ML-r²SCAN+rVV10 predicts that a-(Ta2O5)0.76(P2O5)0.24 (remark: a learned potential made the glass) has a density of 6.2 g/cm³.